Estimates, from a fitted model

compound | ML-estimated forbidden gap [electron volts]
cesium zirconium iodide (Cs₂ZrI₆): 2.30
CaAl₀.₆Tm₀.₄O₃: 5.45
Na0.9Li0.1CoO2: 1.77
Ba4Al11O20F (Cmc21): 6.64
AgBiBr₄I₂K₂: 2.18
BrHNa₂O: 5.21
Ca₂PSbZn: 0.99
Y₃.₂Al₀.₈GaSbS₉: 2.27
Na6Sr9Sn7SeS24: 2.58
LiTa₀.₆₇Nb₀.₃₃O₃: 4.08
Ag₂.₀₉Fe₁.₀₆Ge₀.₉₁₂Si₀.₀₃₈Se₄: 1.32
CaH₃MnNa: 2.30
Si₀.₅₄Ge₀.₄₆ (P6₃/mmc, No. 194): 1.02
HgMgS₂ (Pmn2₁, No. 31): 2.41
Cr₂Se₄Si: 1.24
BiOCl₀.₂₃Br₀.₇₇: 2.79